Rough figures, taken from calculations and perturbed at random

| Crystal | Case | Theory | Remark | Result |
|---|---|---|---|---|
| monoclinic HfO2 | H atom at an interstitial site beside a Sr atom occupying a Hf site | approximate HSE06 | the host may rearrange around Sr_Hf–H_i(+2); a lower state of Sr_Hf–H_i(+2) may be missing; the host may rearrange around Sr_Hf(+1) | binding energy associated with Sr_Hf(+1) + H_i(+1) → Sr_Hf–H_i(+2) -0.38 eV |
| monoclinic ZrO2 | Mg at a site normally held by Zr next to Nb on the Zr sublattice | approximate HSE06 | - | binding energy (Fermi level at mid-gap) 0.31 eV |